According to ML-r2SCAN+rVV10 with HSE06 band edges, RuAl(110)/orthorhombic perovskite-type YAlO3(010) has a Φ_Bn of 3.89 eV.
According to ML-r2SCAN+rVV10 with HSE06 band edges, Co(0001)/spinel-type ZnGa2O4(001) has a Φ_Bn of 1.12 eV.
At the ML-r2SCAN+rVV10 with HSE06 band edges level, Os(0001) on Li2O(110) (antifluorite structure) shows a Φ_Bn of 3.74 eV.
At the ML-r2SCAN+rVV10 with HSE06 band edges level, K(110)/scheelite-type CaWO4(001) shows a Φ_Bn of 0.35 eV.
At the ML-r2SCAN+rVV10 with HSE06 band edges level, Pt(001)/scheelite-type SrMoO4(001) shows a Φ_Bn of 1.60 eV.
According to ML-r2SCAN+rVV10 with HSE06 band edges, K(110)/antifluorite-type Na2O(111) has a Φ_Bn of 1.03 eV.
According to ML-r2SCAN+rVV10 with HSE06 band edges, Zn(0001)/ilmenite-type ZnTiO3(10−14) has a Φ_Bn of 0.90 eV.
According to ML-r2SCAN+rVV10 with HSE06 band edges, Cu(111)/rock salt-type CaO(110) has a Φ_Bn of 2.26 eV.
At the ML-r2SCAN+rVV10 with HSE06 band edges level, Ir(001)/thortveitite-type Sc2Si2O7(110) shows a Φ_Bn of 2.47 eV.
According to ML-r2SCAN+rVV10 with HSE06 band edges, Ga(010)/Hf-terminated orthorhombic perovskite-type SrHfO3(010) has a Φ_Bn of 2.36 eV.
According to ML-r2SCAN+rVV10 with HSE06 band edges, Rh(001)/monazite-type LaPO4(001) has a Φ_Bn of 3.69 eV.
According to ML-r2SCAN+rVV10 with HSE06 band edges, TiN(001)/orthorhombic perovskite-type NaTaO3(010) has a Φ_Bn of -0.11 eV.
At the ML-r2SCAN+rVV10 with HSE06 band edges level, Sn(100)/litharge-type PbO(001) shows a Φ_Bn of 1.00 eV.
According to ML-r2SCAN+rVV10 with HSE06 band edges, V(110)/bixbyite-type Sc2O3(110) has a Φ_Bn of 1.29 eV.
At the ML-r2SCAN+rVV10 with HSE06 band edges level, Ni(001)/SiC(11−20) (4H type) shows a Φ_Bn of 1.63 eV.
At the ML-r2SCAN+rVV10 with HSE06 band edges level, Ru(0001) on SiO2(101) (α-cristobalite structure) shows a Φ_Bn of 3.66 eV.